Neural-network predictions (not calculations).

Q: What does ML-r2SCAN meta-GGA give for the (21-31) ZrRuAs surface [P-62m]?
A: The adsorption energy E_ads of H at the r2SCAN level is -1.1 eV.

Task: estimate the ML-r2SCAN+rVV10 with HSE06 band edges result for TaN (11-20) (P-6m2) deposited on Rb2S (110) (Fm-3m), lattice match 3 (remark: this method failed a lab check).
Answer: ΦBn 0.3 eV

Task: estimate the ML-HSE06 hybrid DFT result for SrZr2O5 [C2].
Answer: high-frequency dielectric constant ε∞ 3.8

Q: What does ML-r2SCAN+rVV10 give for P63/mmc Os(0001) on Pnma Ca2Si(100), fit 3 (remark: this method failed a lab check)?
A: The interface separation energy is 2.2 J/m².

Q: What does ML-r2SCAN meta-GGA give for barium in platinum at 900 K?
A: The grain-boundary segregation free energy ΔG_seg is -1.9 eV.

Task: estimate the ML-r2SCAN+rVV10 result for the Bi (0001)/B-terminated Mo2B (001) interface (remark: this method failed a lab check).
Answer: work of interfacial separation per unit area 1.1 J/m²

Task: estimate the ML-r2SCAN+rVV10 result for C4H9N3O6 [P1].
Answer: E_form -0.6 eV/atom

Q: What does ML-r2SCAN+rVV10 give for a-Hf0.78Ba0.22OxNy (N/(N+O) = 0.49) (remark: a learned potential made the glass)?
A: The volumetric mass density is 8.6 g/cc.

Q: What does ML-r2SCAN meta-GGA give for the (10-11) surface of CsNb3O6 [R-3]?
A: The ionization potential is 3.1 eV.

Task: estimate the ML-r2SCAN meta-GGA result for Cu3YPu2Te6 [P6_3mc].
Answer: predicted energy gap 0.3 eV

Task: estimate the ML-r2SCAN meta-GGA result for the (010) Ag2GeTe3 surface [Imm2].
Answer: r2SCAN Ead(CH3) 1.0 eV

Q: What does ML-r2SCAN+rVV10 give for Zn2AuSbO6 [Cc]?
A: The me* is 1.3 m₀.